Surrogate-model predictions

Q: What does ML-predicted r2SCAN+rVV10 give for Al(111) on Ti-ended CaTiO3(010) (orthorhombic perovskite structure) (remark: this method failed a lab check: a work of adhesion's change between two substrates)?
A: The interfacial cleavage energy is 1.5 J m-2.

Task: estimate the ML-predicted r2SCAN+rVV10 result for the Ni(111)/MoB(112) interface (remark: this method has passed no lab check, and failed one on pairs that react).
Answer: interfacial cleavage energy 4.5 J m-2

Task: estimate the ML-predicted r2SCAN+rVV10 result for bcc V(100)/rhombohedral InF3(11-20) (remark: this method failed a lab check: work of separation).
Answer: work of separation (WoS) 2.6 J m-2

Task: estimate the ML-predicted r2SCAN+rVV10 result for cubic LaPd3(110)/cubic LaPb3(100).
Answer: work of separation (WoS) 2.3 J m-2

Q: What does ML-predicted r2SCAN+rVV10 give for the Cu(111)/Ni2B(112) interface (remark: this method has passed no lab check, and failed one on pairs that react)?
A: The interfacial cleavage energy is 3.6 J m-2.

Task: estimate the ML-predicted r2SCAN+rVV10 result for fcc Cu(110)/tetragonal TlAlF4(001) (remark: this method failed a lab check: work of separation).
Answer: work of separation (WoS) 0.4 J m-2

Task: estimate the ML-predicted r2SCAN+rVV10 result for P63/mmc Zr(10-11) on Im-3m W(100).
Answer: work of separation (WoS) 5.8 J m-2

Q: What does ML-predicted r2SCAN+rVV10 give for cubic SrHg(100)/hexagonal VP(10-10)?
A: The work of separation (WoS) is 1.7 J m-2.

Task: estimate the ML-predicted r2SCAN+rVV10 result for cubic Rb2Se(110)/tetragonal InGaP2(112) [zincblende (110)].
Answer: work of separation (WoS) 0.7 J m-2

Q: What does ML-predicted r2SCAN+rVV10 give for cubic TiW(110) [bcc (110)]/perovskite GdScO3(100) (remark: this method failed a lab check: work of separation)?
A: The work of separation (WoS) is 2.6 J m-2.

Q: What does ML-predicted r2SCAN+rVV10 give for P4/nmm SmSF(001) on Fm-3m LiF(100)?
A: The work of separation (WoS) is 0.4 J m-2.

Task: estimate the ML-predicted r2SCAN+rVV10 result for bcc Ta(110)/orthorhombic LaInO3(001) (remark: this method failed a lab check: work of separation).
Answer: work of separation (WoS) 3.7 J m-2

Q: What does ML-predicted r2SCAN+rVV10 give for the W(110)/Na2O(111) interface (remark: this method failed a lab check: a work of adhesion's change between two substrates)?
A: The interfacial cleavage energy is 0.5 J m-2.

Q: What does ML-predicted r2SCAN+rVV10 give for hexagonal Ti(10-10)/cubic SrTl(110)?
A: The work of separation (WoS) is 2.1 J m-2.

Q: What does ML-predicted r2SCAN+rVV10 give for Pnma NiGe(001) on Cmc21 K2Se3(010) (remark: this method failed a lab check: work of separation)?
A: The work of separation (WoS) is 1.1 J m-2.

Q: What does ML-predicted r2SCAN+rVV10 give for cubic Ar(110)/half-Heusler TmNiSb(110)?
A: The work of separation (WoS) is 0.2 J m-2.

Task: estimate the ML-predicted r2SCAN+rVV10 result for orthorhombic Nb3B4(001)/tetragonal GeO2(110) (remark: this method failed a lab check: work of separation).
Answer: work of separation (WoS) 2.4 J m-2

Task: estimate the ML-predicted r2SCAN+rVV10 result for cubic RhSi(100)/hexagonal MoSe2(0001) (remark: this method failed a lab check: work of separation).
Answer: work of separation (WoS) 0.6 J m-2

Q: What does ML-predicted r2SCAN+rVV10 give for SiC(110) (F-43m)/rhombohedral CuRhO2(10-14)?
A: The work of separation (WoS) is 3.8 J m-2.

Q: What does ML-predicted r2SCAN+rVV10 give for α-Ti3SiC2(10-12)/tetragonal ZnF2(100) (remark: this method failed a lab check: work of separation)?
A: The work of separation (WoS) is 2.1 J m-2.

Q: What does ML-predicted r2SCAN+rVV10 give for the Pb(111)/RhSi(001) interface (remark: this method has passed no lab check, and failed one on pairs that react)?
A: The interfacial cleavage energy is 1.4 J m-2.

Q: What does ML-predicted r2SCAN+rVV10 give for tetragonal LaCuOSe(101)/rhombohedral Y6WO12(11-20)?
A: The work of separation (WoS) is 1 J m-2.

Q: What does ML-predicted r2SCAN+rVV10 give for GaSe(0001) (P63/mmc)/wurtz-kesterite Ag2ZnSiS4(010)?
A: The work of separation (WoS) is 0.3 J m-2.

Task: estimate the ML-predicted r2SCAN+rVV10 result for orthorhombic LaYO3(110)/cuprite Cu2O(111).
Answer: work of separation (WoS) 1.8 J m-2